Machine-learning estimates, not calculations

crystal	space group	case	method	result
wurtzite ZnO	P63mc	complex of indium at a zinc site and tantalum at a zinc site	ML-HSE06	binding energy (positive if they attract) (In_Zn(+1) + Ta_Zn(+3) → In_Zn–Ta_Zn(+4)) -1.28 eV
4H-SiC	P63mc	complex of Cl at a C site and Ti at a Si site	estimated HSE06	pair binding energy for a Fermi level at mid-gap 1.2 eV
wurtzite GaN	-	Fe on Ga's site next to Te on N's site	estimated HSE06	neutral binding energy 1.55 eV
zinc-blende ZnS	-	Se on the S site next to a missing Zn atom	ML-predicted HSE06	binding energy (positive if they attract) (between neutral defects) 0.69 eV